Estimates, from a fitted model

Columns: ML-estimated fundamental gap [eV]; ML-estimated heat of formation [eV/atom]; ML-estimated room-temperature thermal conductivity [W/(m K)]; ML-estimated T_m [K]; ML-estimated shear modulus [gigapascals]
Ag0.8Na0.2BiOSe is 1.1, -0.74, 0.54, 1066, 26.0
Na3K(CrO4)2 is 2.7, -2.02, 2.12, 1009, 18.0
Rb2Pd3Se1.2S2.8 is 1.5, -0.78, 1.40, 1067, 9.8
Mg0.94Mn0.06Zn2CdTe4 is 2.2, -0.65, 2.23, 1241, 17.2
Cs4BaV6O18 is 2.7, -2.54, 1.23, 1088, 17.0
Mg0.41Zn0.59SiN2 is 4.8, -1.18, 11.0, 1948, 113
Rb5Eu3CoBr13 is 2.7, -2.01, 0.72, 880, 7.6
F0.01N0.99H6PO4 is 6.8, -1.27, 1.02, 539, 13.2
KLi0.97Cu0.03Te is 2.8, -1.21, 1.59, 1092, 12.7
LiYIn6Ge3Se5 is 0.9, -0.61, 0.67, 955, 20.2
GeCuIrSe4 is 0.75, -0.40, 1.70, 1114, 31.9
SnZr0.4Ti0.6Se3 is 0.72, -0.96, 0.77, 1140, 18.7
Co0.2Cu0.8Br2 is 1.7, -0.54, 1.21, 575, 7.5
Pt0.96Ir0.04O2 (#58) is 1.2, -0.61, 35.0, 1451, 87
Mg0.9Ca2.1N2 is 2.4, -0.94, 4.57, 1623, 47.7
Sr3MgLa0.05Pt0.95O6 is 2.9, -2.57, 2.30, 1989, 65